amorphous As17Te10Ge73; ML-r2SCAN (remark: a learned potential made the glass); static dielectric constant 25.0
NaPt3Al3 [P3m1]; ML-r2SCAN; plasma frequency 5.44 eV
C6H18Cl2MnN18O4 [P3]; ML-r2SCAN+rVV10; hole mass 28.9 m_e
Pr₆Fe₁₃Ge (praseodymium iron germanide) [I4/mcm]; ML-r2SCAN; shear modulus 31.7 GPa
BaCoO₃ (barium cobalt oxide) [P6₃/mmc], calculated at 300 K; ML-r2SCAN+U; isotopically pure lattice thermal conductivity 11.3 W/(m K)
Fd3̄m Ge(110) on P3̄m1 Pr₂O₃(0001); ML-r2SCAN+rVV10 with HSE06 band edges (remark: 4f levels left out); valence offset (film less substrate) 3.21 eV
KLiTe (potassium lithium telluride) [P4/nmm], (101) surface; ML-r2SCAN+rVV10; surface energy 0.38 J/m²
Cs₂Ca₃Br₈ (cesium calcium bromide) [C2/m]; ML-r2SCAN and r2SCAN+rVV10; static dielectric constant 5.23
Sr4In2O7 [Cmcm]; ML-r2SCAN+rVV10; hole mass 1.34 m_e
Li₃AsSe₃ [R3m]; ML-r2SCAN; shear modulus 10.0 GPa
Li₆Nd(BO₃)₃ [P2₁/c], calculated at 300 K; ML-r2SCAN; isotopically pure lattice thermal conductivity 1.99 W/(m K)
TiS₂ contact to α-In₂Se₃ monolayer (octahedral In down); ML-r2SCAN+rVV10 with HSE06 band edges (remark: this method failed a lab check); electron barrier 0.47 eV
Sr₂RuSbO₆ (101) surface [I4/m]; an ML model of the study of adsorption in HSE06+D4 (starting from r2SCAN's structures); adsorption energy of H by HSE06+D4 -1.07 eV
RuAl(110)/thortveitite-structured Y₂Si₂O₇(111) stack; ML-r2SCAN+rVV10 (remark: this method failed a lab check); work of separation 1.07 J/m²
ordered CaHf₀.₅Zr₀.₅O₃ [P2₁/c]; ML-HSE06; electronic permittivity 3.94
Cd0.9375Mg0.0625Se/Zn0.3125Mg0.6875Se0.1875Te0.8125 on Si0.78125Ge0.21875(001); ML-HSE06 + SOC (remark: this method failed a lab check); hole barrier from the first layer into the second -0.54 eV